Q: What does ML-r2SCAN+rVV10 give for amorphous Si91La5Ti4 oxide (remark: a learned potential made the glass)?
A: The elastic modulus (E) is 64 GPa.

Task: estimate the ML-r2SCAN+rVV10 result for non-crystalline Te₇₆Sb₁₄Ge₁₀ (remark: a learned potential made the glass).
Answer: elastic modulus (E) 21 GPa

Task: estimate the ML-r2SCAN+rVV10 result for non-crystalline Ta₂O₅-BaO (38.7 mol% BaO, balance Ta₂O₅) (remark: a learned potential made the glass).
Answer: elastic modulus (E) 71 GPa

Q: What does ML-DFT (r2SCAN) give for amorphous Cu84Au12P4 (remark: a learned potential made the glass; the modulus is about 15% above a fully relaxed glass's)?
A: The elastic modulus (E) is 80 GPa.

Task: estimate the ML-r2SCAN+rVV10 result for non-crystalline TiO₂-Al₂O₃-SiO₂ (17.4 mol% SiO₂ and 8.7 mol% Al₂O₃, balance TiO₂) (remark: a learned potential made the glass).
Answer: elastic modulus (E) 113 GPa

Q: What does ML-r2SCAN+rVV10 give for non-crystalline WO₃/Ta₂O₅-doped TiO₂ (20.7 mol% WO₃ and 3.6 mol% Ta₂O₅) (remark: a learned potential made the glass)?
A: The elastic modulus (E) is 90 GPa.

Q: What does ML-r2SCAN+rVV10 give for amorphous Si75C25 at 2.637 g/cm³ (remark: a learned potential made the glass)?
A: The elastic modulus (E) is 173 GPa.

Task: estimate the ML-r2SCAN+rVV10 result for non-crystalline Te₀.₆₈Al₀.₂₈Ca₀.₀₄O₀.₈₂N₀.₆₇ (remark: a learned potential made the glass).
Answer: elastic modulus (E) 59 GPa